Formula & Symmetry & Theory & Result \\
\hline
triclinic C$_6$H$_{20}$O$_4$Si & P$\bar{1}$, triclinic & ML-r2SCAN+rVV10 shifted to the HSE06 gap & estimated onset energy in excess of the band gap E$_g$ 0.38 eV \\
AgNbO(SeO3)2 & Cmcm & ML-r2SCAN+SOC & valence-band spin-splitting energy 0.0 meV \\
YAuF6 & P4212 & ML-r2SCAN+SOC & r²SCAN bandgap including SOC 2.6 eV \\
monoclinic Na$_9$MnGa$_{21}$Pt$_{16}$ & C2, monoclinic & ML-DFT-r2SCAN & localized surface plasmon resonance quality factor −ε$_1$/ε$_2$ at 633 nm 0.2 \\
In$_{0.9375}$Al$_{0.0625}$As$_{0.875}$Sb$_{0.125}$/InAlSb (In content 12.5%) interface, (001) orientation, at the in-plane lattice constant of GaSb & - & ML-HSE06+SOC & estimated band gap E$_g$ of the second layer 1.3 eV \\
Co3Ru2Si & P4/mmm & ML-DFT-r2SCAN & transport spin polarization 16 % \\
tetragonal Zr$_2$Sn$_3$O$_{10}$ & I$\bar{4}$2d, tetragonal & ML-DFT-r2SCAN & ω$_{LO}$,max 785 1/cm \\
monoclinic Ba$_{14}$Zn$_6$CuAu$_9$ & P2$_1$/m, monoclinic & ML-DFT-r2SCAN & luminous transmittance T$_{lum}$ for a 10 nm thin film 43 % \\